ML-r2SCAN+rVV10 gives K2Ag2ZrTe4 in C222 an electron m* (∥ c) of 0.61 m_0.